Estimated by a model fitted to DFT

When tetragonal silver aluminum selenide (103) with a H-phase Ti2AlN (0001) overlayer is calculated with ML-predicted r2SCAN+rVV10 (remark: this method failed a lab check: work of separation), the interfacial work of separation is 2.77 J/m^2.
We ran ML-predicted r2SCAN+rVV10 on Pnma Ru2Si(010) on Fm-3m Rb2S(110) (remark: this method failed a lab check: work of separation) and found that its interfacial work of separation is 1.21 J/m^2.
When Fm-3m Pd(100) on Pm-3m TmAu(110) is calculated with ML-predicted r2SCAN+rVV10, the interfacial work of separation is 3.91 J/m^2.
We ran ML-predicted r2SCAN+rVV10 on P6/mmm LaGa2(0001) on Fm-3m DyH2(110) and found that its interfacial work of separation is 1.61 J/m^2.
We ran ML-predicted r2SCAN+rVV10 on low-BaSi2O5 (100) with an orthorhombic tungsten diphosphide (021) overlayer (remark: this method failed a lab check: work of separation) and found that its interfacial work of separation is 0.48 J/m^2.
When cubic hafnium carbide (100) with a cubic PtSn2 (111) overlayer is calculated with ML-predicted r2SCAN+rVV10, the interfacial work of separation is 1.08 J/m^2.
We ran ML-predicted r2SCAN+rVV10 on orthorhombic praseodymium scandate (001) with a cubic ruthenium aluminide (100) overlayer (remark: this method failed a lab check: work of separation) and found that its interfacial work of separation is 2.35 J/m^2.
We ran ML-predicted r2SCAN+rVV10 on rhombohedral KPrS2 (10-14) with a B2 HoHg (110) overlayer (remark: this method failed a lab check: work of separation) and found that its interfacial work of separation is 0.92 J/m^2.